{"compound": "orthorhombic TaAgBi14", "space_group": "Amm2, orthorhombic", "method": "ML-r2SCAN", "rms Fermi velocity [×10⁵ m/s]": 4.90}
{"compound": "tetragonal CoPt9Al2", "space_group": "P4/mmm, tetragonal", "method": "ML-r2SCAN", "rms Fermi velocity [×10⁵ m/s]": 3.75}
{"compound": "rhombohedral CuTi16S32", "space_group": "R3m, rhombohedral", "method": "ML-r2SCAN", "rms Fermi velocity [×10⁵ m/s]": 2.28}
{"compound": "tetragonal LaHf3Zn5Cu15", "space_group": "P4/mmm, tetragonal", "method": "ML-r2SCAN", "rms Fermi velocity [×10⁵ m/s]": 4.34}
{"compound": "monoclinic Zr2Pd2Nb3", "space_group": "C2/m, monoclinic", "method": "ML-r2SCAN", "rms Fermi velocity [×10⁵ m/s]": 3.40}
{"compound": "tetragonal Y2Ni3AgGa4", "space_group": "P-4m2, tetragonal", "method": "ML-r2SCAN", "rms Fermi velocity [×10⁵ m/s]": 4.94}
{"compound": "rhombohedral InZr4S8", "space_group": "R-3m, rhombohedral", "method": "ML-r2SCAN", "rms Fermi velocity [×10⁵ m/s]": 3.50}
{"compound": "Ni5RuPt5Cu", "space_group": "Pmmm", "method": "ML-r2SCAN", "rms Fermi velocity [×10⁵ m/s]": 3.42}
{"compound": "ScZr5N4", "space_group": "C2/m", "method": "ML-r2SCAN", "rms Fermi velocity [×10⁵ m/s]": 3.59}
{"compound": "Rh9Au2Pd", "space_group": "P4/mmm", "method": "ML-r2SCAN", "rms Fermi velocity [×10⁵ m/s]": 3.92}
{"compound": "Zr3PuAu2Al3", "space_group": "P-62m", "method": "ML-r2SCAN", "rms Fermi velocity [×10⁵ m/s]": 1.69}
{"compound": "rhombohedral BaTiCu2Sn", "space_group": "R-3m, rhombohedral", "method": "ML-r2SCAN", "rms Fermi velocity [×10⁵ m/s]": 2.83}
{"compound": "tetragonal Nb4MoN4", "space_group": "I4/m, tetragonal", "method": "ML-r2SCAN", "rms Fermi velocity [×10⁵ m/s]": 5.01}
{"compound": "monoclinic Sr2Zn3InGe4", "space_group": "C2/m, monoclinic", "method": "ML-r2SCAN", "rms Fermi velocity [×10⁵ m/s]": 9.1}
{"compound": "tetragonal Ba2Au4CuRh3", "space_group": "P-4m2, tetragonal", "method": "ML-r2SCAN", "rms Fermi velocity [×10⁵ m/s]": 3.57}
{"compound": "Pt2CuSn4", "space_group": "R-3m", "method": "ML-r2SCAN", "rms Fermi velocity [×10⁵ m/s]": 9.2}